Machine-learning estimates, not calculations

monoclinic HfO2, mobile interstitial B [-1] by ML-estimated r2SCAN => kinetic barrier to long-range diffusion 1.66 eV